Surrogate-model predictions

According to ML-predicted r2SCAN+rVV10, CuZn(110)/baddeleyite-structured ZrO2(111) (remark: this method failed a lab check: a work of adhesion's change between two substrates) has a separation work of 0.9 J/m2.
According to ML-predicted r2SCAN+rVV10, Hf(10-10) on a NdSb(100) substrate has an ideal work of separation (W_sep) of 2 J/m2.